Estimates, from a fitted model

For each compound: ML-estimated atomic volume [Å³/atom]; ML-estimated hardness [GPa]
FeAs$_2$S$_4$O$_8$F$_{12}$, 15.12, 1.56
Sr2ScMnO6, 12.15, 10.5
RbMn$_{0.8}$Ge$_{0.2}$Sb, 32.7, 1.77
lithium lanthanum vanadium oxide (LiLaV$_4$O$_{12}$), 13.30, 5.2
SmHo, 31.9, 0.60
Tm3InO [Pm-3m], 20.9, 5.1
Ba2CuO4 [P21/c], 15.89, 5.1
Si$_{20}$H$_{16}$Cl$_4$FeS$_8$Se$_8$, 20.4, 2.24
lithium silver iodide (Li$_2$AgI$_3$), 32.2, 0.454
BaP$_6$H$_6$N$_2$O$_4$, 14.24, 2.90
NaH$_6$C$_2$AsO$_3$Se, 11.97, 1.29
PrH$_2$IO$_2$, 16.18, 2.22
As$_3$Cl$_3$F$_{16}$, 16.71, 1.01
nickel gallium antimonide (NiGa$_2$Sb$_2$), 21.3, 4.88
Mg3Sc2H2O2F10, 11.26, 4.16
BaMgSe$_2$O$_6$, 15.33, 3.36
GdSbO$_3$, 15.51, 4.64
Tl2ZnSnTe4, 31.2, 1.06
barium sodium rhenium nitride (Ba$_2$NaReN$_4$), 18.19, 4.74
P15Ir2Pt3O15, 15.03, 9.4
Rb$_2$Cu(WO$_4$)$_2$, 15.85, 5.4
Cd$_{0.9}$Zn$_{0.1}$CO$_3$, 11.31, 2.89
Nb$_2$H$_{15}$N$_6$Cl$_7$, 12.95, 1.01
La-In-Sn compound LaIn$_4$Sn$_2$, 27.1, 1.78